a-Si–Y–Sc–Hf–O (12.1 at.% Si, 11.4 at.% Y, 8.8 at.% Sc, 4.4 at.% Hf and 63.3 at.% O) was studied in ML-r2SCAN+rVV10 (remark: a learned potential made the glass), where its formation energy per atom equals -3.5 eV/atom. Within ML-r2SCAN+rVV10, a-GeSbTe (atomic ratio Ge:Sb:Te = 12:5:83) (remark: a learned potential made the glass) is found to have a formation energy per atom of 0.1 eV/atom. Within ML-r2SCAN+rVV10, a-AgSe (atomic ratio Ag:Se = 14:86) (remark: a learned potential made the glass) is found to have a formation energy per atom of 0.1 eV/atom. amorphous Ga53Mg23Sn15Al9 oxide was studied in ML-r2SCAN+rVV10 (remark: a learned potential made the glass), where its formation energy per atom equals -2.3 eV/atom. Within ML-r2SCAN+rVV10, amorphous Ge12Te66Se22 (remark: a learned potential made the glass) is found to have a formation energy per atom of 0.0 eV/atom. Within ML-DFT (r2SCAN), amorphous FeSiP alloy (atomic ratio Fe:Si:P = 65:12:23) (remark: a learned potential made the glass) is found to have a formation energy per atom of -0.2 eV/atom. Within ML-DFT (r2SCAN), a-WCuSiN (atomic ratio W:Cu:Si:N = 37:29:12:22) (remark: a learned potential made the glass) is found to have a formation energy per atom of 0.1 eV/atom. a-Si–Mg–Ta–O–N (24.4 at.% Si, 11.1 at.% Mg, 2.7 at.% Ta, 52.6 at.% O and 9.3 at.% N) was studied in ML-r2SCAN+rVV10 (remark: a learned potential made the glass), where its formation energy per atom equals -2.7 eV/atom. Within ML-r2SCAN+rVV10, a-Zr–Si–O (19.3 at.% Zr, 14 at.% Si and 66.7 at.% O) (remark: a learned potential made the glass) is found to have a formation energy per atom of -3.3 eV/atom. a-SiB0.4C2.6 (ρ = 2.548 g/cm³) was studied in ML-r2SCAN+rVV10 (remark: a learned potential made the glass), where its formation energy per atom equals 0.4 eV/atom. a-Si–Al–O–N (31.1 at.% Si, 6.4 at.% Al, 44.4 at.% O and 18.1 at.% N) was studied in ML-r2SCAN+rVV10 (remark: a learned potential made the glass), where its formation energy per atom equals -2.4 eV/atom. Within ML-r2SCAN+rVV10, a-Si–Mg–O–N (31.2 at.% Si, 10.4 at.% Mg, 29.2 at.% O and 29.2 at.% N) (remark: a learned potential made the glass) is found to have a formation energy per atom of -2.0 eV/atom.